Values estimated by a neural network for known or invented materials (not simulated directly)

Crystal	Symmetry	Case	Functional	Migration barrier [eV]
tetragonal Sr3SiO5 (tristrontium silicate)	I4/mcm	Sr diffusion via vacancies, ion charge: 2, path: the easiest	ML-r²SCAN on a learned potential's paths	1.34
orthorhombic ThAuRbS3	Cmcm	Au interstitial migration, ion charge: 3, path: the easiest	ML-HSE06 on a learned potential's paths	0.46
trigonal Nb4Ca5O15	P-3m1	Ca diffusion via vacancies, ion charge: 2, path: the easiest	ML-r²SCAN on a learned potential's paths	0.82
trigonal Zn4CdO5	P31m	Zn interstitial migration, ion charge: 2, path: the easiest	ML-r²SCAN on a learned potential's paths	0.51
orthorhombic TiZrNiSe4	Imma	Ni interstitial migration, path: the easiest	ML-r²SCAN on a learned potential's paths	0.43
cubic BaTiO3 (barium titanate)	Pm-3m	Ba interstitial migration, ion charge: 2, path: the easiest	ML-r²SCAN on a learned potential's paths	0.43
MgCd7Se8	F-43m	Se migration by the interstitial mechanism, path: the easiest	ML-HSE06 on a learned potential's paths	0.35
monoclinic Al3GaO6	C2/m	Al diffusion via vacancies, ion charge: 3, path: the easiest	ML-r²SCAN+U on a learned potential's paths	1.80
tetragonal Ba4SiP4	P4_2/nmc	Si diffusion via vacancies, ion charge: 3, path: the easiest	ML-HSE06 on a learned potential's paths	1.79
α-zinc orthovanadate	-	Zn diffusion via vacancies, ion charge: 2, path: the easiest	ML-r²SCAN on a learned potential's paths	0.78
cubic V (vanadium)	Im-3m	vanadium interstitial migration, path: the easiest	ML-r²SCAN on a learned potential's paths	0.01
TaO(PO4)	Cc	P migration by the vacancy mechanism, charge: 3, path: the easiest	ML-r²SCAN on a learned potential's paths	2.58